# Machine-learning estimates (not simulated directly)

Task: estimate the ML-r2SCAN+rVV10 result for TiAl(101) bonded to TiSi(001) (FeB structure) (remark: this method failed a lab check).
Answer: separation work 3.11 J m-2

Task: estimate the ML-r2SCAN+rVV10 result for Ta(110) bonded to VN(001) (rock salt structure) (remark: this method failed a lab check).
Answer: separation work 3.19 J m-2

Task: estimate the ML-r2SCAN+rVV10 result for Na(110) bonded to BaO(001) (rock salt structure) (remark: this method failed a lab check).
Answer: separation work 0.34 J m-2

Task: estimate the ML-r2SCAN+rVV10 result for Co(0001) bonded to SiO2(111) (α-cristobalite structure) (remark: this method failed a lab check).
Answer: separation work 0.83 J m-2

Q: What does ML-r2SCAN+rVV10 give for Sn(100) bonded to Ta3N5(011) (pseudobrookite structure) (remark: this method failed a lab check)?
A: The separation work is 0.77 J m-2.

Q: What does ML-r2SCAN+rVV10 give for Pb(111) bonded to W2B(101) (CuAl2 structure) (remark: this method failed a lab check)?
A: The separation work is 2.40 J m-2.

Q: What does ML-r2SCAN+rVV10 give for Co(0001) bonded to NaTaO3(120) (orthorhombic perovskite structure) (remark: this method failed a lab check)?
A: The separation work is 1.03 J m-2.

Task: estimate the ML-r2SCAN+rVV10 result for Tl(0001) bonded to TiB(210) (FeB structure) (remark: this method failed a lab check).
Answer: separation work 1.63 J m-2

Q: What does ML-r2SCAN+rVV10 give for Re(0001) bonded to InTaO4(−111) (wolframite structure) (remark: this method failed a lab check)?
A: The separation work is 1.79 J m-2.

Q: What does ML-r2SCAN+rVV10 give for Ni(001) bonded to MoC(10−10) (tungsten carbide structure) (remark: this method failed a lab check)?
A: The separation work is 5.16 J m-2.

Task: estimate the ML-r2SCAN+rVV10 result for Cu(001) bonded to SrMoO3(110) (cubic perovskite structure) (remark: this method failed a lab check).
Answer: separation work 1.59 J m-2

Task: estimate the ML-r2SCAN+rVV10 result for Ti(0001) bonded to ReO3(110) (rhenium trioxide structure) (remark: this method failed a lab check).
Answer: separation work 5.37 J m-2

Q: What does ML-r2SCAN+rVV10 give for Mo(110) bonded to SrF2(110) (fluorite structure) (remark: this method failed a lab check)?
A: The separation work is 0.59 J m-2.

Q: What does ML-r2SCAN+rVV10 give for Al3Sc(111) bonded to VB(101) (CrB structure) (remark: this method failed a lab check)?
A: The separation work is 3.39 J m-2.

Q: What does ML-r2SCAN+rVV10 give for Tl(0001) bonded to Mg-ended KMgF3(001) (cubic perovskite structure) (remark: this method failed a lab check)?
A: The separation work is 0.34 J m-2.

Q: What does ML-r2SCAN+rVV10 give for Rh(111) bonded to HfC(110) (rock salt structure) (remark: this method failed a lab check)?
A: The separation work is 5.07 J m-2.